At the ML-r²SCAN level, the (100) surface of Ni5Cu3 [Cmmm] shows a specific surface energy of 2.2 J/m2.
According to ML-r²SCAN, (V,Yb)O_x-inserted amorphous SiO2/HfO2 (inserted cations: 50% V, 50% Yb) (remark: a learned potential made the glass; this method failed a lab check; the HfO2 is largely crystalline) has a ΔV_th of -0.12 V.
According to ML-r2SCAN+rVV10, the (01-1) surface of MnCu7Al4 [P-1] has a work function φ of 4.7 eV.
At the ML-r²SCAN level, Ga in Co at 550 K shows an intergranular segregation free energy of -0.2 eV.
At the ML-r²SCAN level, LaSc2Sn2Pd [P63mc, No. 186] shows a resistivity ρ at 300 K of 71 μΩ-cm.
At the ML-r2SCAN with hybrid band edges level, an amorphous Sm0.5Si0.5O1.27N0.32 gate dielectric on GaN (remark: a learned potential made the glass; this method failed a lab check; 4f levels left out) shows a conduction-edge offset (Sm0.5Si0.5O1.27N0.32 minus GaN) of 2.2 eV.
At the ML-r2SCAN+rVV10 level, BiSb3Se6 [Cm, No. 8] (remark: without LO-TO splitting) shows a highest phonon wavenumber at q = 0 (without LO–TO splitting) of 208 cm-1.
At the ML-r2SCAN with HSE06's shift level, a-P0.87Ti0.13O2.435 (remark: a learned potential made the glass; this method failed a lab check) shows a predicted Tauc optical gap of 4.3 eV.
At the ML-r2SCAN+rVV10 level, a stack of two FeSe2 monolayers (remark: this method failed a lab check) shows a reversible work of separation per unit interface area of 0.42 J/m2.
At the ML-r2SCAN+rVV10 with HSE06 band edges level, the P4mm BaTiO3(110)/F-43m InSb(110) interface shows a valence band step from InSb to BaTiO3 of -3.1 eV.
At the ML-r²SCAN level, amorphous Si97Mg3 oxide (remark: a learned potential made the glass) shows a per-atom formation energy of -2.9 eV/atom.
According to ML-r2SCAN, quasi-harmonic to first order, Ta2C (ditantalum carbide) [P-3m1, No. 164] has a mean linear thermal expansion coefficient at room temperature from r2SCAN of 4 ppm/K.
According to ML-r2SCAN with HSE06's shift, amorphous Te52Si27Zr13Zn8 oxide (remark: a learned potential made the glass; this method failed a lab check) has a predicted Tauc optical gap of 3.9 eV.
According to ML-r2SCAN with HSE06 band edges, the 6H-SiC(0001)–ScSe interface (remark: this method failed a lab check) has a barrier height Φ_Bn of 1.1 eV.
According to ML-r²SCAN, the 6H-SiC(0001)–RuO2 interface has an interface energy of -3.6 J/m2.
According to ML-r2SCAN+rVV10, Pu3V2GeB6O25 [P-1] has an effective mass of electrons of 23 m0.